Estimates for ideal, clean interfaces

{"compound": "Mg(0001) coating on ZnTiO3(10−14) (ilmenite type)", "method": "estimated r2SCAN+rVV10", "remark": "this method failed a lab check: a work of adhesion's change between two substrates", "interfacial cleavage energy [J/m2]": 1.2}
{"compound": "Ti2N(110)/CaBr2(100) interface", "method": "estimated r2SCAN+rVV10", "remark": "this method failed a lab check: work of separation", "work of separation (WoS) [J/m2]": 0.8}
{"compound": "LaOF(100)/AlInAs2(100) [zincblende (110)] interface", "method": "estimated r2SCAN+rVV10", "work of separation (WoS) [J/m2]": 1.9}
{"compound": "NiSi2(111)/Ni3B(010) interface", "method": "estimated r2SCAN+rVV10", "work of separation (WoS) [J/m2]": 4.9}
{"compound": "Ta2B(101)/MnAl(001) interface", "method": "estimated r2SCAN+rVV10", "work of separation (WoS) [J/m2]": 4.6}
{"compound": "Fd-3m LaPt2(110) on P63/mcm Hf5Ge3(10-10)", "method": "estimated r2SCAN+rVV10", "work of separation (WoS) [J/m2]": 4.1}
{"compound": "Re(0001)/Cr3C2(001) interface", "method": "estimated r2SCAN+rVV10", "work of separation (WoS) [J/m2]": 5.2}
{"compound": "YNi2(110)/Zn(0001) interface", "method": "estimated r2SCAN+rVV10", "work of separation (WoS) [J/m2]": 2.8}
{"compound": "LiZn(110)/Ta2Se(001) interface", "method": "estimated r2SCAN+rVV10", "work of separation (WoS) [J/m2]": 0.8}
{"compound": "NbP(001)/Si(100) interface", "method": "estimated r2SCAN+rVV10", "remark": "this method failed a lab check: work of separation", "work of separation (WoS) [J/m2]": 3}
{"compound": "Cu3Ge(001)/Ir3Si4(100) interface", "method": "estimated r2SCAN+rVV10", "work of separation (WoS) [J/m2]": 2.5}
{"compound": "Ni3N(10-11)/BaGeO3(001) interface", "method": "estimated r2SCAN+rVV10", "remark": "this method failed a lab check: work of separation", "work of separation (WoS) [J/m2]": 1.4}
{"compound": "Ta3B2(111)/BaI2(001) interface", "method": "estimated r2SCAN+rVV10", "remark": "this method failed a lab check: work of separation", "work of separation (WoS) [J/m2]": 1}
{"compound": "Fm-3m Al(100) on I-42d AgAlSe2(110)", "method": "estimated r2SCAN+rVV10", "remark": "this method failed a lab check: work of separation", "work of separation (WoS) [J/m2]": 0.7}
{"compound": "Fm-3m YH2(111) on Cmcm ZrSi2(001)", "method": "estimated r2SCAN+rVV10", "work of separation (WoS) [J/m2]": 1.8}
{"compound": "hexagonal CdSe(10-10)/Ge4As2Te7(0001) interface", "method": "estimated r2SCAN+rVV10", "work of separation (WoS) [J/m2]": 0.4}
{"compound": "Ag(111)/Co2MnSi(211) interface", "method": "estimated r2SCAN+rVV10", "work of separation (WoS) [J/m2]": 2.6}
{"compound": "Cr(111)/BeTe(111)B interface", "method": "estimated r2SCAN+rVV10", "remark": "this method failed a lab check: work of separation", "work of separation (WoS) [J/m2]": 2}
{"compound": "Nb3Se4(10-10)/Ag4SiO4(110) interface", "method": "estimated r2SCAN+rVV10", "remark": "this method failed a lab check: work of separation", "work of separation (WoS) [J/m2]": 1.8}
{"compound": "PbS(110)/CuInSe2(103) interface", "method": "estimated r2SCAN+rVV10", "work of separation (WoS) [J/m2]": 0.5}
{"compound": "ZrMo2(110)/Nb(110) interface", "method": "estimated r2SCAN+rVV10", "work of separation (WoS) [J/m2]": 4.4}
{"compound": "GeS2(001)/Sr2NBr(0001) interface", "method": "estimated r2SCAN+rVV10", "work of separation (WoS) [J/m2]": 0.2}
{"compound": "Nb2AlC(10-10)/RbCl(100) interface", "method": "estimated r2SCAN+rVV10", "remark": "this method failed a lab check: work of separation", "work of separation (WoS) [J/m2]": 0.4}
{"compound": "TbMg(100)/Ag2SO4(011) interface", "method": "estimated r2SCAN+rVV10", "remark": "this method failed a lab check: work of separation", "work of separation (WoS) [J/m2]": 3.4}
{"compound": "Ti(0001)/CuInTe2(001) interface", "method": "estimated r2SCAN+rVV10", "remark": "this method failed a lab check: work of separation", "work of separation (WoS) [J/m2]": 2.5}
{"compound": "Ba2Nb5O9(001)/Mo3B2(201) interface", "method": "estimated r2SCAN+rVV10", "work of separation (WoS) [J/m2]": 1.7}
{"compound": "Mo5Ge3(100)/Rh(100) interface", "method": "estimated r2SCAN+rVV10", "work of separation (WoS) [J/m2]": 3.8}
{"compound": "Im-3 IrAs3(110) on Pc Ag2ZnSiO4(010)", "method": "estimated r2SCAN+rVV10", "work of separation (WoS) [J/m2]": 1.3}
{"compound": "Mo(110) on WSi2(001) (molybdenum disilicide structure)", "method": "estimated r2SCAN+rVV10", "remark": "this method has passed no lab check, and failed one on pairs that react", "interfacial cleavage energy [J/m2]": 4.7}
{"compound": "Sr(001) on RuO2(100) (rutile structure)", "method": "estimated r2SCAN+rVV10", "remark": "this method has passed no lab check, and failed one on pairs that react", "interfacial cleavage energy [J/m2]": 3.8}
{"compound": "Nb2Se3(10-1)/tetragonal BaTiO3(110) interface", "method": "estimated r2SCAN+rVV10", "remark": "this method failed a lab check: work of separation", "work of separation (WoS) [J/m2]": 0.7}
{"compound": "Cu2SnTe3(010)/CrSi2(10-10) interface", "method": "estimated r2SCAN+rVV10", "remark": "this method failed a lab check: work of separation", "work of separation (WoS) [J/m2]": 1.8}